Cs4(SH)2Se (space group I4/mmm)
functional: ML-HSE06 + SOC
hole mass: 2.72 m_e

B11H9N3 (space group P-1)
functional: ML-r2SCAN+rVV10
hole mass: 6.3 m_e

Sr2ZnBiAs (space group Cmc21)
functional: ML-r2SCAN+rVV10
hole mass: 0.263 m_e

Na2SrTa2In2O10 (space group P-1)
functional: ML-r²SCAN
hole mass: 3.8 m_e

K2Sb4S7 (space group C2/c)
functional: ML-r²SCAN
hole mass: 1.62 m_e

CsRbMg2Cl8 (space group C2/m)
functional: ML-r2SCAN+U+rVV10
hole mass: 4.7 m_e

DyNiP (space group F-43m)
functional: ML-r²SCAN
hole mass: 0.40 m_e

Tl2H2Sb2O6·6H2O (space group C2/c)
functional: ML-r2SCAN+rVV10
hole mass: 6.6 m_e